Machine-learning estimates, not calculations

zircon-type HfSiO4, 1NN complex of the C_O substitutional defect with S occupying one O site
functional: ML-HSE06
remark: shallow levels aren't counted
+2/+1 thermodynamic level below the CBM: 4.24 eV

alpha-quartz SiO2 (P3221), one Ca atom in place of a host Si atom next to Y occupying one Si site
functional: surrogate HSE06
remark: shallow levels aren't counted
distance of the -1/-2 level below the conduction band: 3.84 eV

bulk hexagonal BN, O substituting for N paired with an extra, interstitial Cr atom
functional: ML-predicted HSE06
remark: shallow levels aren't counted
depth of the +1/0 level below the CBM: 1.84 eV

ZnTe (F-43m), C on the Te sublattice with a single Na atom replacing Zn as its nearest neighbour
functional: ML-HSE06
remark: shallow levels aren't counted
-1/-3 thermodynamic level below the CBM: 1.38 eV